Provenance: each value below was estimated by a machine-learned model emulating the named method, and none was calculated or measured. Some random noise has been added.

Checked the ML-estimated r2SCAN+rVV10 work of separation (relaxed, with the impurity staying on whichever surface gives the lower energy) for delafossite-type PdCoO<sub>2</sub>(01-12) coated with Rh(001), with silicon at 8.1 atoms per nm² at the boundary (remark: this method has passed no lab check, and failed one on pairs that react) and got 2.9 J/m2.
[ML-estimated r²SCAN] The relaxed interfacial work of separation for the Pt(111)/ZrO<sub>2</sub>(001) (baddeleyite type) interface after the addition of 5.6 atoms of sulfur per square nanometre (remark: not checked against measurements) is about 0.24 J/m2.
Going by ML-estimated r²SCAN, the minimum segregation energy (interface minus semiconductor interior, at the most favourable site) for one platinum atom in an interstitial position where ZrC meets Si(110) (remark: an idealized interface) should be -3.3 eV.
According to ML-estimated HSE, the total binding energy (fully separated minus clustered, neutral charge states throughout) for a vacant site bordered by one Zn and two S in substitutional positions in diamond-cubic germanium equals about 5.3 eV.
With exchange and correlation described by ML-estimated r²SCAN, the impurity-modified work of separation for Ag(111) in contact with rutile-type RuO<sub>2</sub>(101) across an interface containing 1.3e15 boron atoms per square centimetre (remark: not checked against measurements) is about 0.7 J/m2.
